# Surrogate-model predictions for materials that may not exist

Calculations on amorphous Sn0.6Hf0.4O2 on 4H-SiC with ML-r²SCAN with hybrid band edges (remark: a learned potential made the glass; this method failed a lab check) yield a conduction band offset (Sn0.6Hf0.4O2 relative to 4H-SiC) of -1.09 eV.
Calculations on the GaN/a-P0.9Hf0.1O2.45 interface with ML-r²SCAN with hybrid band edges (remark: a learned potential made the glass; this method failed a lab check) yield a conduction band offset (P0.9Hf0.1O2.45 relative to GaN) of 4.81 eV.
With ML-r²SCAN with hybrid band edges, we obtain for amorphous Sr0.9Hf0.1O1.1 on InP (remark: a learned potential made the glass; this method failed a lab check) a conduction band offset (Sr0.9Hf0.1O1.1 relative to InP) of 1.85 eV.
With ML-r²SCAN with hybrid band edges, we obtain for amorphous Si0.8Be0.2O1.8 on 4H-SiC (remark: a learned potential made the glass; this method failed a lab check) a conduction band offset (Si0.8Be0.2O1.8 relative to 4H-SiC) of 2.91 eV.